Approximate values: calculated results with some random noise added.

For a system consisting of a film of TiSi2(010) [Cmcm] on InN(10-10) [P6_3mc] (remark: this method failed a lab check: a barrier's change between two metals on one substrate), the approximate r2SCAN+rVV10 with HSE06 band edges φ_Bp is about 2.4 eV.
For Al replacing Ga complexed with S replacing O in beta-gallium oxide, we find the approximate r²SCAN energy of the lowest-lying structure found with net charge 0 and pair distance 4.4 Å, referenced to the closest pair to be 0.1 eV.
Based on approximate r2SCAN+rVV10 with HSE06 band edges, the φ_Bn for 1L MoSSe (Se side down) on a TiN(100) electrode (remark: this method failed a lab check: a barrier's change between two contacts, against spectra) is estimated at 0.18 eV.
Approximate HSE06 puts the pair binding energy (neutral defects, energy released on pairing) for C replacing O complexed with Ti replacing Zr in monoclinic zirconia (P2_1/c, no. 14) at 1.0 eV.
For P42/mnm MgH2(101) on P-1 HfZrO4(101) [baddeleyite (-101)], approximate r2SCAN+rVV10 with HSE06 band edges gives the valence-band edge of MgH2 above that of HfZrO4 as about 1.21 eV.
With the approximate r2SCAN+rVV10 with HSE06 band edges functional, the φ_Bn for monolayer MoS2 on TaN(100) (remark: this method failed a lab check: a barrier's change between two contacts, against spectra) works out to about 0.49 eV.
Property: electron Schottky barrier shift Δφ_Bn; system: P for Ge in the film (site 5, with 3 Ti and 2 Si as neighbours) at a contact of amorphous Ti0.33(Si,Ge)0.67 on Si0.5Ge0.5, sample 3; approximate HSE06+SOC value: about 0.04 eV.
The approximate r2SCAN with hybrid band edges number for the ΔE_v (hole barrier) of the 4H-SiC–amorphous Ba0.7Al0.3O1.15 interface (remark: a learned potential made the glass) is about 1.9 eV.
For iron sitting on aluminum or gallium sites where the Al0.25Ga0.75As layer meets the underlying GaAs(001) (2D concentration of 1.56×10¹⁴ atoms per cm²), the impurity segregation energy (interface minus bulk Al0.25Ga0.75As) expected from approximate r²SCAN is about 0.03 eV.
Within approximate HSE06, the 3D migration energy barrier E_m for migration of the Sn_In–V_In pair in zinc blende indium phosphide (q = -2) comes to about 2.1 eV.
